| formula | symmetry | case | method | result |
|---|---|---|---|---|
| Lu₂RuCu₃Si₄ | P-4m2 | - | ML-r2SCAN meta-GGA | shear modulus G 70 GPa |
| Sr₈CaB₆N₁₂ | Pm-3m | - | ML-r2SCAN meta-GGA | shear modulus G 38.0 GPa |
| titanyl nitrate | P2₁/m | temperature: 300 | ML-r2SCAN meta-GGA | κL (avg., isotopically pure, 300 K, r2SCAN-BTE) 1.27 W/(m·K) |
| FeIr₂ | Immm | - | ML-r2SCAN meta-GGA | Drude plasma frequency 4.84 eV |
| (0001)-oriented LaZrAs₂ surface | R-3m | - | ML-r2SCAN+rVV10 | E_vac − EF 2.37 eV |
| CaTaAs | I41md | As and Ta on each other's sites, charge: 0 | ML-r2SCAN meta-GGA | formation energy of a pair of neighbouring anti-site defects 3.23 eV |
| IrAg2Au3 | Cmmm | neutral Ag vacancy, Ag-rich | ML-r2SCAN meta-GGA | defect formation energy 0.57 eV |
| K₆Mg₄ZnCuF₁₈ | P1 | - | ML-r2SCAN meta-GGA | electron band mass 25.6 m0 |